## Ac2SrH4S2 (I4/mmm, #139), Na substitutional on Sr (Na_Sr), under the most favorable growth conditions for the defect
ML-r²SCAN+rVV10 with HSE06 band edges results
remark: further charges may be stable
formation energy with the Fermi level at midgap: 1.1 eV

## yttrium scandium oxide Y3ScO6 (Cmc21, #36), Mn substitutional on Sc (Mn_Sc), under the most favorable growth conditions for the defect
ML-r²SCAN with HSE06 band edges results
remark: further charges may be stable
formation energy with the Fermi level at midgap: 0.1 eV